Compound  Space group  Functional  Remark  Result
Re3Ni on amorphous SiO2  -  ML-r²SCAN  a learned potential made the glass; this method failed a lab check  effective metal work function 4.34 eV
monoclinic Na2CdGeTe2S2  C2, no. 5  ML-HSE06 with spin-orbit coupling where it matters, averaged at 300 K, over all directions  -  average hole effective mass (HSE06) 0.74 m_e